Machine-learning estimates for real and hypothetical materials (not calculations).

We ran ML-r²SCAN+rVV10 with HSE06 band edges on Sc2C(01-11) on top of RbErO2(0001) (remark: this method failed a lab check; 4f levels left out) and found that its Schottky barrier Φ_n is 4.45 eV.
We ran ML-r²SCAN+rVV10 with HSE06 band edges on Fd-3m ZrW2(111) on Imm2 SrSi6N8(100) (remark: this method failed a lab check) and found that its Schottky barrier Φ_n is 1.51 eV.
When Y2C(0001) on top of MgO2H2(0001) is calculated with ML-r²SCAN+rVV10 with HSE06 band edges (remark: this method failed a lab check), the Schottky barrier Φ_n is 1.66 eV.
When P6322 Ni3N(0001) on P3121 GaPO4(10-12) is calculated with ML-r²SCAN+rVV10 with HSE06 band edges (remark: this method failed a lab check), the Schottky barrier Φ_n is 2.39 eV.
When Au(111) on top of Bi2O2Se(101) is calculated with ML-r²SCAN+rVV10 with HSE06 band edges (remark: this method failed a lab check), the Schottky barrier Φ_n is 0.06 eV.
When MgCu2(111) on top of ZnPtF6(01-12) is calculated with ML-r²SCAN+rVV10 with HSE06 band edges (remark: this method failed a lab check), the Schottky barrier Φ_n is 1.11 eV.
When P63/mmc Re(10-10) on I4/mmm Rb2CaH4(001) is calculated with ML-r²SCAN+rVV10 with HSE06 band edges (remark: this method failed a lab check), the Schottky barrier Φ_n is 0.51 eV.
We ran ML-r²SCAN+rVV10 with HSE06 band edges on Hf3AlN(001) on top of CaAl4O7(110), lattice match 2 (remark: this method failed a lab check) and found that its Schottky barrier Φ_n is 1.19 eV.
We ran ML-r²SCAN+rVV10 with HSE06 band edges on Fd-3m NdPt2(100) on P3121 GeO2(10-11) (remark: this method failed a lab check; 4f levels left out) and found that its Schottky barrier Φ_n is 0.36 eV.
When BaAg5(0001) on top of Ge(111), lattice match 3 is calculated with ML-r²SCAN+rVV10 with HSE06 band edges (remark: this method failed a lab check), the Schottky barrier Φ_n is 0.68 eV.
When SrRuO3(100) on top of hexagonal BN(0001) is calculated with ML-r²SCAN+rVV10 with HSE06 band edges (remark: this method failed a lab check), the Schottky barrier Φ_n is 3.17 eV.
When Zr3Si(110) on top of Ca2Ge(011) is calculated with ML-r²SCAN+rVV10 with HSE06 band edges (remark: this method failed a lab check), the Schottky barrier Φ_n is 0.40 eV.
When R-3m HgIn(10-14) on P-6m2 InSe(0001) is calculated with ML-r²SCAN+rVV10 with HSE06 band edges (remark: this method failed a lab check), the Schottky barrier Φ_n is -0.32 eV.
We ran ML-r²SCAN+rVV10 with HSE06 band edges on AuSn4(010) on top of NdScO3(100) (remark: this method failed a lab check; 4f levels left out) and found that its Schottky barrier Φ_n is 2.41 eV.
When NbP(001) on top of LiC(011) is calculated with ML-r²SCAN+rVV10 with HSE06 band edges (remark: this method failed a lab check), the Schottky barrier Φ_n is 0.57 eV.
When W5Si3(110) on top of Li2AgSb(110) is calculated with ML-r²SCAN+rVV10 with HSE06 band edges (remark: this method failed a lab check), the Schottky barrier Φ_n is 0.80 eV.
When Hf5Te4(110) on top of Sb2Se3(101) is calculated with ML-r²SCAN+rVV10 with HSE06 band edges (remark: this method failed a lab check), the Schottky barrier Φ_n is 0.26 eV.
We ran ML-r²SCAN+rVV10 with HSE06 band edges on Au(100) on top of TlSbTe2(10-14) (remark: this method failed a lab check) and found that its Schottky barrier Φ_n is -0.03 eV.
We ran ML-r²SCAN+rVV10 with HSE06 band edges on Pm-3m CoAl(110) on C2/m Sc2Si2O7(010) (remark: this method failed a lab check) and found that its Schottky barrier Φ_n is 2.40 eV.
When TbHg(100) on top of MnTiO3(01-12) is calculated with ML-r²SCAN+rVV10 with HSE06 band edges (remark: this method failed a lab check; 4f levels left out), the Schottky barrier Φ_n is 0.76 eV.
We ran ML-r²SCAN+rVV10 with HSE06 band edges on HfSiS(001) on top of MoO3(100) (remark: this method failed a lab check) and found that its Schottky barrier Φ_n is 0.23 eV.
We ran ML-r²SCAN+rVV10 with HSE06 band edges on Sn(110) on top of InAs(110) (remark: this method failed a lab check) and found that its Schottky barrier Φ_n is -0.28 eV.
We ran ML-r²SCAN+rVV10 with HSE06 band edges on MoP2(111) on top of Bi2TeO5(100) (remark: this method failed a lab check) and found that its Schottky barrier Φ_n is 0.79 eV.
We ran ML-r²SCAN+rVV10 with HSE06 band edges on Ti3Al(0001) on top of Si2N2O(110) (remark: this method failed a lab check) and found that its Schottky barrier Φ_n is 3.10 eV.
We ran ML-r²SCAN+rVV10 with HSE06 band edges on P213 RhSi(110) on R-3 Y6WO12(11-20) (remark: this method failed a lab check) and found that its Schottky barrier Φ_n is 1.29 eV.
We ran ML-r²SCAN+rVV10 with HSE06 band edges on IrO2(110) on top of Bi12GeO20(100) (remark: this method failed a lab check) and found that its Schottky barrier Φ_n is 1.56 eV.
When SrRuO3(010) on top of GeS(001) is calculated with ML-r²SCAN+rVV10 with HSE06 band edges (remark: this method failed a lab check), the Schottky barrier Φ_n is 0.94 eV.
When Co2Si(100) on top of KNO3(11-20) is calculated with ML-r²SCAN+rVV10 with HSE06 band edges (remark: this method failed a lab check), the Schottky barrier Φ_n is 1.02 eV.
We ran ML-r²SCAN+rVV10 with HSE06 band edges on AlTi4N3(0001) on top of WS2(0001) (remark: this method failed a lab check) and found that its Schottky barrier Φ_n is 0.59 eV.
When Ca(110) on top of SiO2(001) [I-42d] is calculated with ML-r²SCAN+rVV10 with HSE06 band edges (remark: this method failed a lab check), the Schottky barrier Φ_n is 1.53 eV.
When P63/mmc Mg(10-11) on I41/a BaAu2O4(112) is calculated with ML-r²SCAN+rVV10 with HSE06 band edges (remark: this method failed a lab check), the Schottky barrier Φ_n is 0.90 eV.
We ran ML-r²SCAN+rVV10 with HSE06 band edges on ScAl3(111) on top of ZnGa2O4(111) (remark: this method failed a lab check) and found that its Schottky barrier Φ_n is 0.17 eV.